## Fd-3m Ge(111) with an Immm Sr2PdO3(001) overlayer
ML-r2SCAN+rVV10 with HSE06 band edges results
valence band offset ΔEv (positive if lower in Ge): -1.35 eV

## Pnma SrCO3(101) with a Pm-3m KHgF3(110) overlayer
ML-r2SCAN+rVV10 with HSE06 band edges results
valence band offset ΔEv (positive if lower in SrCO3): 0.08 eV

## I4/mmm Ca4As2O(001) with an I4_1/amd HfSiO4(100) overlayer, coincidence cell 2
ML-r2SCAN+rVV10 with HSE06 band edges results
valence band offset ΔEv (positive if lower in Ca4As2O): -4.54 eV

## I4/mmm Ba2ZrO4(001) with a P-3m1 Ba5Ta4O15(0001) overlayer
ML-r2SCAN+rVV10 with HSE06 band edges results
valence band offset ΔEv (positive if lower in Ba2ZrO4): -1.13 eV

## Fd-3m Si(111) with a Cmc2_1 K2Se3(110) overlayer
ML-r2SCAN+rVV10 with HSE06 band edges results
valence band offset ΔEv (positive if lower in Si): -0.50 eV

## Pm-3m BaSnO3(100) with a R-3m RbSmSe2(11-20) overlayer
ML-r2SCAN+rVV10 with HSE06 band edges results
remark: 4f levels left out
valence band offset ΔEv (positive if lower in BaSnO3): 2.20 eV

## P-42_1m BaSe3(100) with a P-6m2 GaSe(0001) overlayer
ML-r2SCAN+rVV10 with HSE06 band edges results
valence band offset ΔEv (positive if lower in BaSe3): 0.41 eV

## Fd-3m CoAl2O4(100) with a P2_1/m TiS3(10-1) overlayer
ML-r2SCAN+rVV10 with HSE06 band edges results
valence band offset ΔEv (positive if lower in CoAl2O4): 1.91 eV

## R-3m BaGeF6(10-10) with a P6_3/mmc WS2(0001) overlayer
ML-r2SCAN+rVV10 with HSE06 band edges results
valence band offset ΔEv (positive if lower in BaGeF6): 5.25 eV

## I4/mmm Bi2O2Se(103) with a Fm-3m Ar(110) overlayer
ML-r2SCAN+rVV10 with HSE06 band edges results
valence band offset ΔEv (positive if lower in Bi2O2Se): -5.47 eV

## Pnma YScO3(100) with an I4_1/amd LuPO4(100) overlayer
ML-r2SCAN+rVV10 with HSE06 band edges results
valence band offset ΔEv (positive if lower in YScO3): -1.01 eV

## P2/c InNbO4(110) with a Fm-3m KCl(110) overlayer
ML-r2SCAN+rVV10 with HSE06 band edges results
valence band offset ΔEv (positive if lower in InNbO4): -0.13 eV

## Fm-3m Rb2PbCl6(110) on Cmce BaB2Se6(001)
ML-r2SCAN+rVV10 with HSE06 band edges results
valence band offset ΔEv (positive if lower in BaB2Se6): -1.90 eV

## R-3m Sr3V2O8(01-12) on R-3c Ga2O3(10-11)
ML-r2SCAN+rVV10 with HSE06 band edges results
valence band offset ΔEv (positive if lower in Ga2O3): 0.25 eV

## P-3m1 MgCl2(0001) on Ia-3 Dy2O3(110)
ML-r2SCAN+rVV10 with HSE06 band edges results
remark: 4f levels left out
valence band offset ΔEv (positive if lower in Dy2O3): -3.23 eV

## P-3m1 BaMg2Bi2(10-11) with a Fm-3m NaBr(100) overlayer
ML-r2SCAN+rVV10 with HSE06 band edges results
valence band offset ΔEv (positive if lower in BaMg2Bi2): -4.17 eV

## Pnma LaFeO3(100) on P213 OsSi(110)
ML-r2SCAN+rVV10 with HSE06 band edges results
valence band offset ΔEv (positive if lower in OsSi): -2.63 eV

## P6_3mc ZnS(10-10) [4H polytype] with a R-3m NiBr2(0001) overlayer
ML-r2SCAN+rVV10 with HSE06 band edges results
valence band offset ΔEv (positive if lower in ZnS): -0.73 eV

## C2/c Y2SiO5(10-1) with a R-3m MgAl2Se4(0001) overlayer
ML-r2SCAN+rVV10 with HSE06 band edges results
valence band offset ΔEv (positive if lower in Y2SiO5): 2.32 eV

## I4_1/amd BaCu2O2(001) with a Cc BiScO3(010) overlayer
ML-r2SCAN+rVV10 with HSE06 band edges results
valence band offset ΔEv (positive if lower in BaCu2O2): -1.57 eV

## Pm-3m RbMnF3(100) on P42/nmc ZrO2(001)
ML-r2SCAN+rVV10 with HSE06 band edges results
valence band offset ΔEv (positive if lower in ZrO2): 1.62 eV

## Pnma GeS(001) with a F-43m ZnSe(110) overlayer, coincidence cell 2
ML-r2SCAN+rVV10 with HSE06 band edges results
valence band offset ΔEv (positive if lower in GeS): -0.66 eV

## R-3m RbHoSe2(10-14) with a Cc Cu2SiSe3(010) overlayer
ML-r2SCAN+rVV10 with HSE06 band edges results
remark: 4f levels left out
valence band offset ΔEv (positive if lower in RbHoSe2): 0.51 eV

## R-3m Ge4As2Te7(0001) with an I-42d ZnSnAs2(101) overlayer
ML-r2SCAN+rVV10 with HSE06 band edges results
valence band offset ΔEv (positive if lower in Ge4As2Te7): -0.29 eV